Estimated by a model fitted to DFT

Q: What does estimated HSE06 give for interstitial Mn next to interstitial Na in monoclinic HfO2?
A: The binding energy of the complex formed via Mn_i(+2) + Na_i(+1) → Mn_i–Na_i(+3) is -0.3 eV.

Task: estimate the ML-HSE06 result for F on C's site next to Mg on Si's site in 4H-SiC.
Answer: binding energy (positive if they attract) (F_C(+1) + Mg_Si(-2) → F_C–Mg_Si(-1)) 2.83 eV

Task: estimate the ML-HSE06 result for Sc on Ga's site next to interstitial N in wurtzite GaN.
Answer: binding energy (positive if they attract) (Sc_Ga(0) + N_i(0) → Sc_Ga–N_i(0)) 0.52 eV